{"formula": "Au(111) contact to monolayer MoSSe (Se side down)", "xc": "ML-r²SCAN+rVV10 with HSE06 band edges", "remark": "this method failed a lab check", "Schottky barrier Φ_n [eV]": 0.9}
{"formula": "Ca₃BeO₄", "sg": "P3₁21, trigonal", "xc": "ML-r²SCAN", "rigidity modulus [GPa]": 68}
{"formula": "Be₃GeTe₄", "sg": "Pm3̄m, cubic", "case": "tellurium diffusion via vacancies, ion charge: -2, path: the easiest", "xc": "ML-r²SCAN+rVV10 on a learned potential's paths", "diffusion energy barrier [eV]": 1.4}
{"formula": "Pd(111)/GaN(112̄0)", "xc": "ML-r²SCAN+rVV10", "remark": "this method failed a lab check", "interface separation energy [J m⁻²]": 2.3}
{"formula": "Bi₂SrO₄", "sg": "P6₃/mcm, hexagonal", "case": "(112̄2) surface", "xc": "ML-r²SCAN", "H adsorption energy (r2SCAN) [eV]": 0.3}
{"formula": "InAs/Hg0.5Zn0.1875Cd0.3125Se on Zn0.375Cd0.625Se(001)", "xc": "ML-HSE06 + SOC", "remark": "this method failed a lab check", "electron barrier from InAs into Hg₀.₅Zn₀.₁₈₇₅Cd₀.₃₁₂₅Se [eV]": -0.2}
{"formula": "BaCoC", "sg": "R3̄m, rhombohedral", "case": "(101̄7) surface", "xc": "ML-r²SCAN+rVV10", "WF [eV]": 2.4}
{"formula": "a-Si₀.₆₆Sc₀.₃₄O₁.₈₃", "xc": "ML-HSE", "remark": "a learned potential made the glass", "estimated band gap (tail states included) [eV]": 5.6}
{"formula": "BiAlSCl4", "sg": "I-4", "case": "(112) surface", "xc": "ML-r²SCAN+rVV10", "ionisation energy [eV]": 7.3}
{"formula": "Pb(001)/LaScO₃(100)", "xc": "ML-r²SCAN+rVV10", "remark": "this method failed a lab check", "interface separation energy [J m⁻²]": 0.6}
{"formula": "Au₃Mn/a-SiO₂ gate stack", "xc": "ML-r²SCAN", "remark": "a learned potential made the glass", "rigid work of separation [J m⁻²]": 0.2}
{"formula": "MgGa2O4", "sg": "Fddd", "case": "Ga on Mg's site", "xc": "ML-r²SCAN with HSE06 band edges", "remark": "further charges may be stable", "(0/+1) thermodynamic transition level above the valence band edge [eV]": 4.4}